# Approximate values from a learned model (not simulated directly)

## Li2Ca2(CO3)3 (R3, No. 146)
ML-r2SCAN meta-GGA results
electronic permittivity: 2.57

## Ti3BP (P4/mbm, No. 127)
ML-r2SCAN meta-GGA results
remark: without LO-TO splitting
highest zone-center phonon: 642 cm⁻¹

## Rb2KAsBr6 (Fm-3m, No. 225), (211) slab, from the bulk band edges
ML-r2SCAN+rVV10 results
ionization energy: 6.06 eV

## Sr2AuSi2 (Immm), (112) surface
ML-r2SCAN meta-GGA results
work function: 3.03 eV

## a-Si–Ca–Al–B–O (24 at.% Si, 5.8 at.% Ca, 4.4 at.% Al, 2.2 at.% B and 63.6 at.% O)
ML-r2SCAN+rVV10 results
remark: a learned potential made the glass
Young's modulus: 66 GPa

## Fe2Ni5Ga (Fmmm, No. 69)
ML-r2SCAN meta-GGA results
plasma frequency: 5.26 eV

## KLuS2(10-14)/trigonal Si3N4(10-10)
ML-r2SCAN+rVV10 results
remark: this method failed a lab check
work of separation: 1.34 J/m²

## Y3Ta2N6 (I4/mmm, No. 139)
ML-PBEsol with spin–orbit coupling results
phonon-limited resistivity at 300 K: 49 μΩ cm

## 1L SnS2/Ti2CCl2 interface
ML-r2SCAN+rVV10 results
unrelaxed work of separation: 0.23 J/m²

## Y10Mg9Mn3Al3Cd3 (F-43m, No. 216)
ML-r2SCAN meta-GGA results
formation energy: -0.22 eV per atom

## Mg2IrBi (P4/mmm, No. 123), (110) slab
ML-r2SCAN meta-GGA results
work function: 3.90 eV

## Hf5Sn3 on top of InGaAs2(001)
ML-r2SCAN meta-GGA results
interface energy: -0.15 J/m²

## β-Co(111)/BaSnO3(110)
ML-r2SCAN+rVV10 results
remark: this method failed a lab check
work of separation: 1.88 J/m²

## Cs6LiSc3Ag2Br12Cl6 (I4/mmm, No. 139), (110) slab
ML-r2SCAN+rVV10 results
surface energy: 0.28 J/m²

## SrEuNiO2Br2 (I4mm, No. 107)
ML-r2SCAN+U results
electron effective mass: 1.86 electron masses

## Gd3GaO6(110) with a CaS(100) overlayer
ML-r2SCAN+rVV10 with HSE06 band edges results
remark: 4f levels left out
valence offset (film less substrate): 1.48 eV

## ScNi on GaN(10-10)
ML-r2SCAN meta-GGA results
interface energy: -0.69 J/m²

## FrCdCl3 (Pm-3m)
ML-r2SCAN+rVV10 results
formation energy: -1.84 eV per atom

## NaYMnPdO6 (Pbcm, No. 57)
ML-HSE06 hybrid DFT results
estimated band gap: 1.86 eV

## Ta4HB (P4/mcc, No. 124), (110) slab
an ML model of the study of adsorption in HSE06+D4 (starting from r2SCAN's structures) results
adsorption energy of H by HSE06+D4: -1.20 eV

## a-Al–Na–Zr–Si–O (23.1 at.% Al, 8.3 at.% Na, 5.4 at.% Zr, 4.5 at.% Si and 58.7 at.% O)
ML-r2SCAN+rVV10 results
remark: a learned potential made the glass
formation energy: -3.11 eV/atom

## RaPd5PtS8 (P2_1/m, No. 11)
ML-r2SCAN and r2SCAN+rVV10 results
electronic permittivity: 12.7

## KTiF5 (Imma, No. 74)
ML-r2SCAN meta-GGA results
electronic permittivity by r2SCAN: 2.21

## amorphous Ge29As19S52
ML-r2SCAN meta-GGA results
remark: a learned potential made the glass
static dielectric constant: 9.7

## ScZrPt4Ga2 (P-6m2, No. 187)
ML-r2SCAN meta-GGA results
estimated band gap: 0.00 eV

## CaGdO(BO3) (Ccc2, No. 37), T/K = 300
ML-r2SCAN meta-GGA results
isotopically pure lattice thermal conductivity: 2.87 W/(m K)

## Ba5MgGa2 (I4/mcm, No. 140)
ML-r2SCAN meta-GGA results
estimated band gap: 0.00 eV

## Mn3GeS4O4 (P2_1/c, No. 14)
ML-r2SCANh results
estimated band gap: 1.86 eV

## YPd2In9 (I4_1/amd, No. 141)
ML-r2SCAN meta-GGA results
shear modulus: 17.4 GPa

## ZrNi2Si2 on top of H-terminated diamond(111)
ML-r2SCAN with HSE06 band edges results
remark: this method failed a lab check
electron barrier: 4.70 eV

## LuTaO4 (P2/c), Cr on Lu's site
ML-HSE06 hybrid DFT results
remark: further charges may be stable
transition level above valence band (+1/0): 0.92 eV

## PbSnO3/PbTiO3 heterostructure, (001) orientation, at the in-plane lattice constant of Sr0.5Pb0.5SnO3
an ML model of a dielectric-dependent hybrid with spin–orbit coupling results
remark: this method failed a lab check
electron barrier from the first layer into the second: -0.19 eV